Estimates, from a fitted model

Columns: ML-estimated ΔH_f [eV/at.]; ML-estimated modulus of compression [GPa]
AlBaFO₄Si: -3.56, 100
As2Se: -0.09, 34.5
Ru₃Si: -0.27, 278
CsMn₂O₈Tc: -1.78, 36.6
Ag3CdS2: -0.27, 64
HfAlRh2 [Fm-3m]: -1.09, 206
RbTm₂: 0.08, 15.4
Cr2Sn4Te7: -0.30, 37.3
Bi₄Se₅: -0.30, 43.4
MoSb₂: -0.09, 120
cadmium peroxide (CdO₂): -0.84, 131
rhodium bromide (RhBr₃): -0.59, 23.5
GdO₂: -3.28, 160
H₂O₂S: -0.89, 12.6
Cr₃Ru [P6₃/mmc]: 0.06, 222
KTbO2: -3.04, 85
Ce₂Ir₂O₇ [Fd3̄m]: -2.34, 199
Bi4IO8Ta: -1.66, 56
CuV: 0.05, 154
CaHf₂: 0.00, 58
K₂LiN: -0.08, 21.5
Na2TiO3: -2.68, 65
CuH₃O₅V: -1.46, 43.1
In₁.₉Sn₀.₁O₃: -1.89, 175